Estimates for ideal, clean interfaces

hexagonal Ti2AlC(0001)/tetragonal Sr2Nb5O9(001); surrogate r²SCAN+rVV10; work per unit area to separate the interface into two free surfaces: 2.5 J/m²
hexagonal CdSe(0001)A/hexagonal Li3P(10-10); surrogate r²SCAN+rVV10; work per unit area to separate the interface into two free surfaces: 1.2 J/m²
rhombohedral RbTmO2(0001)/rhombohedral Bi4Te3(10-14); surrogate r²SCAN+rVV10; work per unit area to separate the interface into two free surfaces: 0.4 J/m²
hexagonal TaGe2(0001)/trigonal MgBr2(0001); surrogate r²SCAN+rVV10 (remark: this method failed a lab check: work of separation); work per unit area to separate the interface into two free surfaces: 0.4 J/m²